Properties predicted by machine learning for known or invented materials:

| Compound | Symmetry | Theory | Remark | Estimated band gap [eV] |
|---|---|---|---|---|
| Ga3IrV12 | Pmmm | ML-r2SCAN | - | 0.00 |
| ordered Sn0.75Ge0.25Sb2 | Pm | ML-r2SCAN | - | 0.00 |
| AuTmO2 | R-3m | ML-TASK | 4f levels left out | 3.32 |
| Y10Ge3P3 | P-62m | ML-r2SCAN | - | 0.00 |
| NASICON Hf2Na4Si3O12 | - | ML-r2SCAN | - | 4.99 |
| TmPtSi | Pnma | ML-r2SCAN | 4f levels left out | 0.00 |
| Sc2Y6LaSr3As6 | R3 | ML-r2SCAN | - | 0.00 |
| C13H10BrN5O8 | P1 | ML-r2SCAN+rVV10 | - | 1.95 |
| C2Se7 | P-1 | ML-r2SCAN+rVV10 | - | 1.08 |
| WNi6Fe15Al9Ta | P63/mmc | ML-r2SCAN | - | 0.00 |
| AlLaO | P4/nmm | ML-r2SCAN | - | 0.00 |
| Bi4Ru2Se5S5 | P21/c | ML-r2SCAN | - | 0.37 |